Estimates from a network trained on simulations for known or invented materials (not simulated directly)

omega-phase titanium, B in dilute solid solution by ML-r2SCAN → ΔH_sol (elemental solute reference) -0.27 eV
fcc copper, Al in dilute solid solution by ML-r2SCAN → ΔH_sol (elemental solute reference) -0.76 eV
tin (I4_1/amd, No. 141), Ge in dilute solid solution by ML-r2SCAN → ΔH_sol (elemental solute reference) 0.47 eV